# A fitted model's guesses

[ML-r2SCAN with HSE06's shift] amorphous Si67Sb33 (remark: a learned potential made the glass; this method failed a lab check): estimated optical band gap (Tauc) = 0.78 eV